Estimates for ideal, clean interfaces

Pm-3m LaPd3(100) on Fm-3m RbF(100) | surrogate r²SCAN+rVV10 (remark: this method failed a lab check: work of separation) | work of interfacial separation 0.46 J/m²
tetragonal Zr2Si (211) on top of CsCl-type PrHg (100) | surrogate r²SCAN+rVV10 | work of interfacial separation 2.43 J/m²
tetragonal InGaSb2 (001) [zincblende (100)] on top of hexagonal SrCuAs (10-10) | surrogate r²SCAN+rVV10 | work of interfacial separation 1.02 J/m²
P-3m1 Ho2O2Se(01-11) on Pnma SrTa2O6(100) | surrogate r²SCAN+rVV10 | work of interfacial separation 1.03 J/m²
bcc Cr (111) on top of hexagonal ScB2 (11-20) | surrogate r²SCAN+rVV10 | work of interfacial separation 4.09 J/m²
cubic K2O (110) on top of wurtz-stannite AgCd2GaS4 (100) | surrogate r²SCAN+rVV10 | work of interfacial separation 1.08 J/m²
cubic BaSe (100) on top of tetragonal Zr3GeO8 (101) | surrogate r²SCAN+rVV10 | work of interfacial separation 1.16 J/m²
fcc Al (110) on top of δ-ZnCl2 (100) | surrogate r²SCAN+rVV10 (remark: this method failed a lab check: work of separation) | work of interfacial separation 0.74 J/m²
P-3m1 Ta2C(10-10) on P21/c TaON(100) | surrogate r²SCAN+rVV10 (remark: this method failed a lab check: work of separation) | work of interfacial separation 3.22 J/m²
R-3 Mo3Te4(01-12) on Fm-3m NaBr(110) | surrogate r²SCAN+rVV10 (remark: this method failed a lab check: work of separation) | work of interfacial separation 0.3 J/m²
Fd-3m ScNi2(110) on I-43m Li3NbO4(110) | surrogate r²SCAN+rVV10 (remark: this method failed a lab check: work of separation) | work of interfacial separation 1.7 J/m²
tetragonal TiGa3 (001) on top of CrB-type NiB (111) | surrogate r²SCAN+rVV10 | work of interfacial separation 3.06 J/m²
P-3m1 SrMg2N2(0001) on P63/mmc WS2(0001) | surrogate r²SCAN+rVV10 | work of interfacial separation 0.54 J/m²
Be (0001)/Al2O3 (100) (β-gallia type) | surrogate r²SCAN+rVV10 (remark: this method failed a lab check: a work of adhesion's change between two substrates) | work of separation (WoS) 0.4 J/m²
FeB-type ZrGe (001) on top of TaN (10-10) [P-6m2] | surrogate r²SCAN+rVV10 | work of interfacial separation 1.74 J/m²
cubic Co2MnGa (110) on top of orthorhombic CaTiO3 (001) | surrogate r²SCAN+rVV10 (remark: this method failed a lab check: work of separation) | work of interfacial separation 1.69 J/m²
I4/mcm Ta2Si(101) on P-421m BaTe3(101) | surrogate r²SCAN+rVV10 (remark: this method failed a lab check: work of separation) | work of interfacial separation 1.98 J/m²
monoclinic ScAl3N4 (010) [wurtzite (11-20)] on top of hexagonal GaN (11-20) | surrogate r²SCAN+rVV10 | work of interfacial separation 4.29 J/m²
tetragonal Ta5Si3 (110) on top of tetragonal Mo5Ge3 (110) | surrogate r²SCAN+rVV10 | work of interfacial separation 5.49 J/m²
hexagonal La (0001) on top of cubic LaSn3 (111) | surrogate r²SCAN+rVV10 | work of interfacial separation 1.92 J/m²
tetragonal MnO2 (100) on top of chalcopyrite-type CuPN2 (101) | surrogate r²SCAN+rVV10 | work of interfacial separation 1.62 J/m²
P41212 TeO2(110) on F-43m ZnTe(110) | surrogate r²SCAN+rVV10 | work of interfacial separation 0.39 J/m²
tetragonal KInTe2 (100) on top of tetragonal Sr4As2O (101) | surrogate r²SCAN+rVV10 | work of interfacial separation 0.55 J/m²
C15 ZrW2 (110) on top of cubic Laves phase PrPt2 (100) | surrogate r²SCAN+rVV10 | work of interfacial separation 4.44 J/m²